ML estimates for real and hypothetical materials (not simulated directly):

Compound; Space group; Functional; Remark; Result
a-Co68B21C11; -; ML-DFT-r2SCAN; a learned potential made the glass; per-atom formation energy 0.12 eV atom⁻¹
Ca5Pd6Zn6; Im-3m; ML-DFT-r2SCAN; -; E_f -0.59 eV atom⁻¹
Si10H11ClO2; P-1; ML-r2SCAN+rVV10; -; estimated electronic band gap 3.00 eV
ML phosphorene/Ir(100); -; ML-r2SCAN+rVV10 with HSE06 band edges; this method failed a lab check; n-type barrier height 0.28 eV
ZnSe(001)/Ni4B3 interface; -; ML-r2SCAN with HSE06 band edges; this method failed a lab check; n-type barrier height 1.08 eV
LaNi2Si2; I4/mmm; ML-DFT-r2SCAN; -; electrical resistivity at 300 K 25.6 μΩ-cm
Sr2PbF8; Cm; ML-DFT-HSE06; -; estimated electronic band gap 4.44 eV
Sc2Pd5Ag; Pbam, orthorhombic; ML-DFT-r2SCAN; -; estimated electronic band gap 0.00 eV